Surrogate-model predictions

cubic ZnFe2O4(111) covered by wurtzite-stannite Cu2CdSiS4(110); ML-r²SCAN+rVV10; work of separation (WoS): 0.98 J/m2
β-TeO3(0001) covered by α-Ta(110); ML-r²SCAN+rVV10 (remark: this method failed a lab check: work of separation); work of separation (WoS): 7.03 J/m2
hexagonal Ta3AlC2(0001) covered by hexagonal Pm(0001); ML-r²SCAN+rVV10; work of separation (WoS): 3.4 J/m2
RuAl(110) deposited on SiO2(001) (α-cristobalite structure); ML-r²SCAN+rVV10 (remark: this method failed a lab check: a work of adhesion's change between two substrates); interfacial cleavage energy: 1.9 J/m2